{"formula": "monoclinic PdCoF7", "sg": "P21/c", "xc": "ML-r²SCAN+U", "estimated min. direct gap [eV]": 1.41}
{"formula": "tetragonal ScTaPd14", "sg": "P4/mmm", "xc": "ML-r²SCAN", "Poisson ratio": 0.346}
{"formula": "YRhBi2", "sg": "C2/c", "xc": "ML-r²SCAN+rVV10", "absorptive part ε_2 of the complex permittivity for 633 nm light": 18.6}
{"formula": "monoclinic Sr12AsPN4F6", "sg": "C2/m", "xc": "ML-r²SCAN shifted to the HSE06 gap", "direct absorption edge (α = 1 μm⁻¹) [eV]": 2.10}